Machine-learning estimates, not calculations

Within ML-predicted r2SCAN+rVV10, orthorhombic ZrTe₅ (010)/cubic Ge (111) (remark: this method failed a lab check: work of separation) is found to have an interfacial work of separation of 0.62 J/m2.
Within ML-predicted r2SCAN+rVV10, P-6m2 TaN(10-10) on I-4 Ni3P(100) is found to have an interfacial work of separation of 2.08 J/m2.
Within ML-predicted r2SCAN+rVV10, hexagonal Ti₂AlC (0001)/cubic YB₁₂ (111) is found to have an interfacial work of separation of 8.41 J/m2.
Within ML-predicted r2SCAN+rVV10, rhombohedral NiS (022̄1)/rock-salt TmN (100) (remark: this method failed a lab check: work of separation) is found to have an interfacial work of separation of 1.42 J/m2.
tetragonal Hf₅Te₄ (100)/cubic ZrRu (110) was studied in ML-predicted r2SCAN+rVV10, where its interfacial work of separation equals 1.71 J/m2.
Within ML-predicted r2SCAN+rVV10, P63/mmc Hf(10-10) on I4/mmm Pt2Si(101) is found to have an interfacial work of separation of 4.2 J/m2.
orthorhombic Pt₂Ge₃ (100)/rhombohedral KErS₂ (0001) was studied in ML-predicted r2SCAN+rVV10 (remark: this method failed a lab check: work of separation), where its interfacial work of separation equals 0.41 J/m2.
Within ML-predicted r2SCAN+rVV10, Immm V3B4(001) on P63/mmc Dy(0001) is found to have an interfacial work of separation of 3.58 J/m2.
orthorhombic Gd₃NbO₇ (010)/cubic C (100) was studied in ML-predicted r2SCAN+rVV10, where its interfacial work of separation equals 2.59 J/m2.
tetragonal NbPd₃ (101)/β-WP₂ (010) was studied in ML-predicted r2SCAN+rVV10, where its interfacial work of separation equals 3.94 J/m2.
I4/mcm Nb5Si3(100) on Pmmn CuTe(001) was studied in ML-predicted r2SCAN+rVV10, where its interfacial work of separation equals 1.86 J/m2.
Within ML-predicted r2SCAN+rVV10, trigonal IrGe₄ (0001)/trigonal SrZn₂P₂ (0001) (remark: this method failed a lab check: work of separation) is found to have an interfacial work of separation of 1.22 J/m2.
Within ML-predicted r2SCAN+rVV10, cubic LaS (100)/rhombohedral LiPb (011̄2) is found to have an interfacial work of separation of 0.83 J/m2.
Within ML-predicted r2SCAN+rVV10, I4/mcm TiSb2(110) on P4/mbm Hf3Ge2(110) is found to have an interfacial work of separation of 2.79 J/m2.
Within ML-predicted r2SCAN+rVV10, NiAl (110) bonded to NbSi₂ (0001) (remark: this method has passed no lab check, and failed one on pairs that react) is found to have an interfacial work of separation of 3.46 J/m2.
Within ML-predicted r2SCAN+rVV10, Au (111) bonded to Al-terminated Ti₂AlC (0001) (remark: this method has passed no lab check, and failed one on pairs that react) is found to have an interfacial work of separation of 3.05 J/m2.